Estimated by a model fitted to DFT

| crystal | space group | system | functional | remark | result |
|---|---|---|---|---|---|
| AlN (aluminum nitride) | - | vacancy-mediated O diffusion on the N sublattice, q=+4 | ML-estimated HSE06 | - | migration barrier 2.57 eV |
| 2H-WSe2 | P63/mmc | O on Se's site next to interstitial Fe | ML-HSE06 | shallow levels aren't counted | (+1/+2) thermodynamic transition level below the conduction band edge 1.01 eV |
| hexagonal lanthana | - | B_{La}-Ta_{La} associate | ML-estimated HSE06 | - | E_bind (energy cost of separating the pair) for EF at midgap 0.7 eV |
| SrTiO3 | I4/mcm | Si migration by the interstitial mechanism, tetragonal, charge +2 | ML-predicted HSE06 | - | migration barrier 1.3 eV |
| zinc-blende GaAs | F-43m | Ga on As's site next to Zr on Ga's site | ML-estimated HSE06 | shallow levels aren't counted | (−1/0) thermodynamic transition level above the valence band edge 0.42 eV |
| anatase titania | I4₁/amd | Coᵢ-Mnᵢ associate | ML-predicted HSE06 | - | E_bind (energy cost of separating the pair) for Coᵢ•• + Mnᵢ••• ⇌ (Coᵢ-Mnᵢ)••••• -0.52 eV |
| Si (silicon) | - | Ag_{Si}-Liᵢ associate | ML-predicted HSE06 | - | E_bind (energy cost of separating the pair) for Ag_{Si}′′ + Liᵢ• ⇌ (Ag_{Si}-Liᵢ)′ 1.2 eV |
| MgO | Fm-3m | Ba on Mg's site next to Na on Mg's site | estimated HSE06 | - | E_bind (energy cost of separating the pair) for EF at the CBM 0.09 eV |
| zinc-blende CdTe | F-43m | Mg on Cd's site next to Ti on Cd's site | ML-predicted HSE06 | - | E_bind (energy cost of separating the pair) for Mg_{Cd}× + Ti_{Cd}× ⇌ (Mg_{Cd}-Ti_{Cd})× 0.06 eV |
| GaN (gallium(III) nitride) | - | Hf_{Ga}-Oᵢ associate | ML-estimated HSE06 | shallow levels aren't counted | (−1/+1) thermodynamic transition level above the valence band edge 2.08 eV |
| zircon-type ZrSiO₄ | I4₁/amd | Gaᵢ diffusion, q=+3 | ML-r2SCAN | - | migration barrier 0.3 eV |
| InP (indium(III) phosphide) | - | F_{P}-Ge_{In} associate | ML-estimated HSE06 | - | E_bind (energy cost of separating the pair) for neutral defects 0.84 eV |
| beta-silicon nitride | P6₃/m | Ga_{Si}-Y_{Si} associate | ML-HSE06 | - | E_bind (energy cost of separating the pair) for Ga_{Si}× + Y_{Si}× ⇌ (Ga_{Si}-Y_{Si})× 0.5 eV |
| HfSiO₄ (hafnium orthosilicate) | I4₁/amd | Mo_{Hf}-Y_{Si} associate | ML-estimated HSE06 | - | E_bind (energy cost of separating the pair) for Mo_{Hf}× + Y_{Si}′ ⇌ (Mo_{Hf}-Y_{Si})′ 0.39 eV |
| 2H-molybdenum disulphide | P6₃/mmc | Al_{Mo}-C_{S} associate | ML-HSE06 | shallow levels aren't counted | (−3/−2) thermodynamic transition level above the valence band edge 1.26 eV |
| HfZrO₄ (HZO) | Pc | Fe_{Hf}-Mg_{Hf} associate, ordered alloy | ML-predicted HSE06 | - | E_bind (energy cost of separating the pair) for Fermi level at the host's own trapped hole's level 0.37 eV |
| 4H-silicon carbide | - | Ga_{Si}-Nb_{Si} associate | ML-predicted HSE06 | shallow levels aren't counted | (−1/0) thermodynamic transition level above the valence band edge 2.28 eV |
| monoclinic ZrO2 | P21/c | W on Zr's site next to interstitial F | surrogate HSE06 | - | E_bind (energy cost of separating the pair) for neutral defects 2.6 eV |
| θ-aluminum oxide | - | Clᵢ-Hᵢ associate | surrogate HSE06 | - | E_bind (energy cost of separating the pair) for Clᵢ′ + Hᵢ′ ⇌ (Clᵢ-Hᵢ)′′ 0.02 eV |
| wurtzite zinc oxide | - | complex formed by an Al substitutional on Zn and a B substitutional on Zn | surrogate HSE06 | - | E_bind (energy cost of separating the pair) for EF at midgap -0.49 eV |
| tetragonal rutile stannic oxide | - | Al_{Sn}-Cᵢ associate | ML-predicted HSE06 | shallow levels aren't counted | (+1/+3) thermodynamic transition level above the valence band edge 2.36 eV |
| cubic Sc2O3 | Ia-3 | Mg on Sc's site next to interstitial C | surrogate HSE06 | - | E_bind (energy cost of separating the pair) for Mg_{Sc}′ + Cᵢ× ⇌ (Mg_{Sc}-Cᵢ)′ 0.44 eV |
| CuAu-type As₂GaIn | - | P_{In}-Y_{In} associate, ordered alloy | estimated HSE06 | - | E_bind (energy cost of separating the pair) for neutral defects 0.24 eV |
| HfO2 | Pca21 | F on O's site next to La on Hf's site | surrogate HSE06 | - | E_bind (energy cost of separating the pair) for Fermi level at the host's own trapped hole's level 0.01 eV |